At the ML-r²SCAN level, Ca$_2$P$_3$Zn$_2$ in #12 shows an electronic contribution to the dielectric constant from r2SCAN of 9.8.

At the ML-HSE06 level, HfTi2N4 in P-1 shows a high-frequency dielectric constant of 10.3.

At the ML-HSE06, on the structure from r²SCAN level, Ho2Be2NbGaTe3O15 in C2/c shows a high-frequency dielectric constant of 4.13.

At the ML-HSE06 level, B$_2$Cl$_3$Cr$_3$F$_{13}$Tl$_2$ in #13 shows a high-frequency dielectric constant of 2.53.

At the ML-r²SCAN level, CuIn$_3$P$_2$S$_2$ in #115 shows an electronic contribution to the dielectric constant from r2SCAN of 9.9.

According to ML-r²SCAN, MgTe$_2$Zn in #115 has an electronic contribution to the dielectric constant from r2SCAN of 6.22.

According to ML-r²SCAN and r²SCAN+rVV10, BiHoSb6Se3Te9 in Amm2 has a high-frequency dielectric constant of 26.9.

At the ML-r²SCANh level, wurtz-stannite Cu$_2$GeSe$_4$Zn shows a high-frequency dielectric constant of 8.8.

According to ML-HSE06, O$_3$ScY in #194 has a high-frequency dielectric constant of 3.75.

At the ML-PBEsol+U level, BeNiO$_2$ in #123 shows a high-frequency dielectric constant of 5.18.

At the ML-r²SCAN+U and HSE06 level, O$_8$PdTe$_3$ in #186 shows a high-frequency dielectric constant of 5.20.

According to ML-r²SCAN, Bi$_2$MoS$_{10}$Sn$_3$Zn in #2 has an electronic contribution to the dielectric constant from r2SCAN of 12.5.

According to ML-r²SCAN, KO$_6$RbV$_2$ in #2 has a high-frequency dielectric constant of 2.97.

According to ML-r²SCAN and r²SCAN+rVV10, AuS$_3$Sb in #62 has a high-frequency dielectric constant of 11.0.

At the ML-r²SCAN level, Ag2CdGeSe2S2 in Fmm2 shows a high-frequency dielectric constant of 7.71.

According to ML-r²SCAN, MnNi$_{37}$O$_{38}$ in #148 has an electronic contribution to the dielectric constant from r2SCAN of 5.81.

According to ML-r²SCAN, Ga$_{14}$N$_{15}$Sc in #36 has a high-frequency dielectric constant of 5.60.

At the ML-r²SCAN and HSE06 level, NiO$_7$S$_2$ in #2 shows a high-frequency dielectric constant of 2.52.

According to ML-r²SCAN, ordered Rb<sub>0.5</sub>Li<sub>0.5</sub>C in P-1 has a high-frequency dielectric constant of 2.77.

At the ML-HSE06 level, CsGaHO$_{10}$P$_3$ in #13 shows a high-frequency dielectric constant of 2.44.

According to ML-r²SCAN, C$_{13}$H$_{13}$N$_4$O$_7$P in #2 has a high-frequency dielectric constant of 3.04.

At the ML-HSE06 level, Br$_4$In in #141 shows a high-frequency dielectric constant of 3.58.

According to ML-HSE06, MgP$_4$Si$_2$Zn in #82 has a high-frequency dielectric constant of 8.3.

According to ML-r²SCAN, Ca$_7$F$_8$N$_6$S$_3$ in #12 has an electronic contribution to the dielectric constant from r2SCAN of 3.04.